Within ML-HSE06, Sr₇CuIr₁₆O₄₈ [No. 157] is found to have an estimated E_gap of 0.6 eV. Within ML-r2SCAN, (Tb,W)Ox-inserted amorphous SiO₂/HfO₂ (inserted cations: 50% Tb, 50% W) (remark: a learned potential made the glass; this method failed a lab check; the HfO2 is largely crystalline) is found to have a Vth shift of -0.23 V. HfMnEu₆ [No. 225] was studied in ML-r2SCAN, where its shear modulus equals 14 GPa. a film of Rh(001) on CaTiO₃(001) was studied in ML-r2SCAN+rVV10 with HSE06 band edges, where its electron barrier height equals 0.6 eV. Ba₂Sr₆MgWO₁₂ [No. 2] was studied in ML-r2SCAN, where its estimated E_gap equals 3.2 eV. The (010) face of Zn₂Nb₃ [No. 64] was studied in ML-r2SCAN, where its electron work function equals 4.5 eV. CaTh₉Ga₃Ru₂Pt₁₂ [No. 65] was studied in ML-r2SCAN, where its bulk modulus B equals 131 GPa. Zn on Sn's site in ZnSn3O7 [Pmn21] (in the growth that favours it most) was studied in ML-r2SCAN with HSE06 band edges (remark: further charges may be stable), where its ΔHf (EF = E_VBM + Eg/2) equals 3.1 eV.